Estimates, from a fitted model

For each compound: ML-estimated rigidity modulus [GPa]; ML-estimated bulk modulus B [GPa]; ML-estimated ΔH_f [eV per atom]; ML-estimated hardness H [gigapascals]; ML-estimated volume per atom [Å³]
Au10 Gd1 Mn4: 35.7 130 -0.28 2.65 17.4
La1 Nb2 Si2: 73 115 -0.68 8.2 19.6
Al6 Mo1 O12: 89 164 -3.09 11.6 10.3
Ti3Si0.8Ge0.2C2 (P6_3/mmc, No. 194): 139 180 -0.90 3.43 12.0
Cd1 Mn2 Te3: 13.3 37.0 -0.51 1.11 31
Ba2 Cl2 Mn1 O6 S2: 20.3 42.9 -2.27 1.96 18.0
Fe3 Ga2 Ge3 S12: 24.3 42.3 -0.65 3.65 20
As3 O8 Sb1: 19.5 33.7 -1.38 3.67 14.2
Cd2Si0.264Ge0.176Sn0.55Sb0.01: 21.9 53 -0.01 2.12 24
Mo3 O13 Pd1 Zn2: 27.4 57 -1.73 5.3 14.4
Cu1 W2: 115 258 0.13 6.7 14.6
Mn2 S1: 55 86 -0.52 4.42 13.9
VGe2 (P6422): 109 136 -0.17 7.4 14.9
Co1 Cr1 Fe1 Te4: 27.6 45.4 -0.25 2.61 22
B0.95C0.05: 191 224 -0.08 35.0 7.4
K3Ag3P2: 11.8 25.6 -0.34 1.45 26
Fe0.99Ni0.01: 79 159 0.01 2.32 11.8
Ge1 O4 Sn1 (I4_1/amd, No. 141): 95 203 -1.95 12.2 11.1
Al2ZnReO6: 82 189 -2.49 13.5 10.2
Cu1 Ge2 Mg1 O6: 61 111 -2.00 9.3 10.8
Ti0.75Zr0.25B1.97: 251 243 -1.07 25.6 9.0
Eu0.93Sm0.07FeP2: 54 76 -0.98 5.4 18.6
Mn2.43Pb0.47Ca0.096Ba0.024Al1.98Si3O12: 95 168 -2.92 12.9 10.3
Ru2N2O: 86 235 -0.18 13.3 10.6